Estimated by a model fitted to DFT

monoclinic HfO2 (P21/c), sulfur replacing an oxygen atom paired with yttrium substituting for hafnium; estimated HSE06 (remark: shallow levels aren't counted); thermodynamic charge transition level (+3/+1) from the valence band 1.7 eV
HfZrO4 (Pc), Be on Hf's site next to Sc on Hf's site, an ordered alloy; surrogate HSE06 (remark: shallow levels aren't counted); transition level above valence band (-1/-3) 1.77 eV
α-quartz GeO2 (P3121), substitutional Si on the Ge site as a nearest neighbour of the La_Ge substitutional defect; surrogate HSE06 (remark: shallow levels aren't counted); location of ε(0/-1) above the valence band edge 2.04 eV
monoclinic ZrO2 (P21/c), boron in place of one zirconium atom paired with manganese replacing a zirconium atom; surrogate HSE06 (remark: shallow levels aren't counted); ε(+2/+1) referenced to the valence band edge 0.64 eV
wurtzite GaN (P63mc), nearest-neighbor pair of Nb in place of one Ga atom and Mn substituting for Ga; ML-HSE06 (remark: shallow levels aren't counted); transition level above valence band (+1/0) 2.45 eV
α-quartz SiO2, first-neighbour pair formed by a single H interstitial and one Ba atom in place of a host Si atom; estimated HSE06 (remark: shallow levels aren't counted); (-1/-3) level measured from the valence band maximum 7.54 eV
MgO (Fm-3m), single Ni interstitial paired with one Cu atom in place of a host Mg atom at nearest-neighbour distance; ML-HSE06 (remark: shallow levels aren't counted); ε(+1/0) above the valence band maximum 3.18 eV
cubic diamond (C), B_C substitutional defect adjacent to the H_i defect; ML-estimated HSE06 (remark: shallow levels aren't counted); E(-1/-2) − E_VBM 5.05 eV
diamond cubic Si (Fd-3m), Bi on Si's site next to interstitial Co; surrogate HSE06 (remark: shallow levels aren't counted); energy of the +1/0 transition above the valence band top 0.83 eV
wurtzite AlN, 1NN complex of an interstitial N atom with one Ta atom in place of a host Al atom; ML-predicted HSE06 (remark: shallow levels aren't counted); transition level for -2/-3 relative to the VBM 5.6 eV
bulk 2H-WS2, substitutional Mn on the W sublattice next to a S vacancy; estimated HSE06 (remark: shallow levels aren't counted); 0/-1 charge-state transition energy above the VBM 0.84 eV
bixbyite In2O3 (Ia-3), Hf on In's site next to La on In's site; ML-estimated HSE06 (remark: shallow levels aren't counted); thermodynamic charge transition level (+2/+1) from the valence band 0.12 eV
θ-Al2O3, Ga on Al's site next to N on O's site; surrogate HSE06 (remark: shallow levels aren't counted); +1/0 level, VBM-referenced 1.28 eV
fluorite CeO2, complex of silicon on the cerium site and substitutional titanium on the cerium sublattice; estimated HSE06 (remark: shallow levels aren't counted); 0/-1 thermodynamic level (from VBM) 3.23 eV
hexagonal La2O3, nearest-neighbor pair of an extra, interstitial Ni atom and a Hf_La substitution; ML-estimated HSE06 (remark: shallow levels aren't counted); transition level for +2/+1 relative to the VBM 2.75 eV
zinc-blende CdTe, one Li atom in place of a host Cd atom and P at a site normally held by Te side by side; surrogate HSE06 (remark: shallow levels aren't counted); energy of the 0/-2 transition above the valence band top 0.59 eV
cassiterite (SnO2), Ba_Sn-Li_i complex; surrogate HSE06 (remark: shallow levels aren't counted); energy of the +2/+1 transition above the valence band top 0.09 eV
anatase TiO2, one Te atom in place of a host O atom as a nearest neighbour of one Ga atom in place of a host Ti atom; surrogate HSE06 (remark: shallow levels aren't counted); +3/+1 level, VBM-referenced 1.83 eV
zinc-blende InP (F-43m), Sr_In substitutional defect adjacent to Sc on the In sublattice; estimated HSE06 (remark: shallow levels aren't counted); transition level above valence band (+1/-1) 0.1 eV
wurtzite ZnO, P_Zn-V_Zn pair; estimated HSE06 (remark: shallow levels aren't counted); position of the +2/+1 level above the VBM 0.2 eV
HfSiO4 (I41/amd), Zn_Si substitutional defect with Fe on the Hf sublattice as its nearest neighbour; ML-HSE06 (remark: shallow levels aren't counted); thermodynamic charge transition level (-1/-2) from the valence band 1.76 eV
h-BN, S on N's site next to interstitial F; ML-HSE06 (remark: shallow levels aren't counted); transition level above valence band (+2/0) 0.13 eV
monoclinic Ga2O3, C replacing an O atom paired with interstitial Ni; surrogate HSE06 (remark: shallow levels aren't counted); position of the +6/+4 level above the VBM 1.51 eV
rhombohedral LaAlO3, S at a site normally held by O as a nearest neighbour of substitutional Re on the Al site; ML-estimated HSE06 (remark: shallow levels aren't counted); E(0/-1) − E_VBM 4.57 eV